Values estimated by a neural network for real and hypothetical materials (not first-principles results):

ML-r²SCAN+rVV10 run on CdYKSe3 in Cmcm, orthorhombic finished: electron band mass = 0.50 mₑ
ML-r²SCAN+rVV10 run on HfSr2Te4 in Pbam, orthorhombic finished: E_form = -1.50 eV/atom